ML estimates for possibly hypothetical materials (not first-principles results).

Calculations on K$_3$Ag$_2$Br$_7$ (Im$\bar{3}$m, cubic) with ML-r2SCAN+rVV10 yield a λ × ρ$_0$ of 42.7 ×10⁻¹⁶ Ω m².

With ML-r2SCAN and r2SCAN+rVV10, we obtain for C$_{17}$H$_{13}$ClCuN$_4$O$_4$ (P$\bar{1}$, triclinic) a highest LO frequency of the IR-active modes of 3405 cm-1.

With ML-r2SCAN shifted to the HSE06 gap+SOC, we obtain for Rb4PoO (P4/mmm) a n$_o$(589 nm) of 2.13.

With ML-r²SCAN, we obtain for YZrB$_4$ (P6/mmm, hexagonal) a real part of the dielectric constant at a wavelength of 633 nm of 8.9.

With ML-r2SCAN+U, we obtain for ZnFeMoO$_4$ (Imma, orthorhombic) a predicted hydrostatic deformation potential of the gap (dE_g/dlnV) of 1.67 eV.

Calculations on Dy$_2$AsS (R$\bar{3}$m, rhombohedral) with ML-r²SCAN yield a visible light transmittance of a 10 nm film of 75.8 %.

With ML-r2SCAN+rVV10 shifted to the HSE06 gap, we obtain for Zn(BF$_4$)$_2$ (C2/c, monoclinic) a predicted absorption onset energy minus bandgap of 0.414 eV.

With ML-r²SCAN, we obtain for In$_{16}$CuAl$_{12}$ (Cm, monoclinic) a cohesion energy of 2.82 eV per atom.